Estimates for ideal, clean interfaces

| Compound | Functional | Remark | Result |
|---|---|---|---|
| P6_3/mmc V2AlC(0001) on a R-3 In6WO12(0001) substrate | ML-predicted r2SCAN+rVV10 | this method failed a lab check: work of separation | work of interfacial separation 3.33 J/m2 |
| P4/nmm BiOCl(001) on a P-3m1 Mg3Sb2(0001) substrate | ML-predicted r2SCAN+rVV10 | - | work of interfacial separation 0.49 J/m2 |
| Fd-3m Ge(100) on a F-43m BeTe(100) substrate | ML-predicted r2SCAN+rVV10 | - | work of interfacial separation 1.04 J/m2 |
| Ba(110) in contact with Mo-terminated SrMoO3(001) | ML-predicted r2SCAN+rVV10 | this method has passed no lab check, and failed one on pairs that react | work of separation (WoS) 1.9 J/m2 |
| Pnma PtGe(101) on a P-6m2 MoC(11-20) substrate | ML-predicted r2SCAN+rVV10 | - | work of interfacial separation 3.11 J/m2 |
| Fm-3m ScSe(100) on a P6_3/m Si3N4(10-10) substrate | ML-predicted r2SCAN+rVV10 | this method failed a lab check: work of separation | work of interfacial separation 2.46 J/m2 |
| Cmcm NbB(001) on an I4/mcm Ta2Ni(110) substrate | ML-predicted r2SCAN+rVV10 | - | work of interfacial separation 5.64 J/m2 |
| R-3m CaCN2(01-12) on C2/c SrSiO3(11-1) | ML-predicted r2SCAN+rVV10 | - | work of interfacial separation 0.72 J/m2 |
| F-43m NiMnSb(111) on a C2/m TaTe2(20-1) substrate | ML-predicted r2SCAN+rVV10 | - | work of interfacial separation 1.34 J/m2 |
| P6_3/mmc AlTi4N3(0001) on a Pnnm InS(010) substrate | ML-predicted r2SCAN+rVV10 | this method failed a lab check: work of separation | work of interfacial separation 3.86 J/m2 |
| P6_3/mmc BaAgP(0001) on a R-3m Tl2O(0001) substrate | ML-predicted r2SCAN+rVV10 | - | work of interfacial separation 0.49 J/m2 |
| C2/c Ba2ZnO3(001) on P-42m AgIn5Se8(001) | ML-predicted r2SCAN+rVV10 | - | work of interfacial separation 0.74 J/m2 |
| Fd-3m YIr2(111) on a R-3m CaCN2(01-12) substrate | ML-predicted r2SCAN+rVV10 | this method failed a lab check: work of separation | work of interfacial separation 1.22 J/m2 |
| R-3 CaSnO3(0001) on P63mc BeO(0001)A | ML-predicted r2SCAN+rVV10 | - | work of interfacial separation 2.7 J/m2 |
| P4/mbm Ta3B2(110) on an I4/mcm TiSb2(101) substrate | ML-predicted r2SCAN+rVV10 | - | work of interfacial separation 3.55 J/m2 |
| R-3c Ga2O3(01-12) on a R-3c NdAlO3(11-20) substrate | ML-predicted r2SCAN+rVV10 | - | work of interfacial separation 1.54 J/m2 |
| I4/m Ta4N5(100) on I4/mmm Ca4Sb2O(001) | ML-predicted r2SCAN+rVV10 | this method failed a lab check: work of separation | work of interfacial separation 1.1 J/m2 |
| P-62m Pd2Ge(10-10) on C2/m NbAs2(20-1) | ML-predicted r2SCAN+rVV10 | - | work of interfacial separation 2.37 J/m2 |
| Pm-3m MgAg(100) on a Pbca ZnAs(100) substrate | ML-predicted r2SCAN+rVV10 | this method failed a lab check: work of separation | work of interfacial separation 1.33 J/m2 |
| I-42d CuGaS2(110) on a F-43m AlSb(110) substrate | ML-predicted r2SCAN+rVV10 | - | work of interfacial separation 0.6 J/m2 |
| Immm CsS(101) on a R-3m Sr3P2O8(01-12) substrate | ML-predicted r2SCAN+rVV10 | - | work of interfacial separation 0.74 J/m2 |
| P42/mnm IrO2(100) on Pnma LaFeO3(100) | ML-predicted r2SCAN+rVV10 | this method failed a lab check: work of separation | work of interfacial separation 3.22 J/m2 |
| Pm-3n V3Sb(100) on a Fm-3m VH2(111) substrate | ML-predicted r2SCAN+rVV10 | - | work of interfacial separation 2.91 J/m2 |
| I4_1/amd YSi2(001) on a Fd-3m Pd13Te3(100) substrate | ML-predicted r2SCAN+rVV10 | - | work of interfacial separation 3.79 J/m2 |